Machine-learning estimates, not calculations

* tetragonal AlInP<sub>2</sub> (112) [zincblende (110)] deposited on orthorhombic lanthanum scandate (001): surrogate r2SCAN+rVV10 work of separation 1.7 J/m²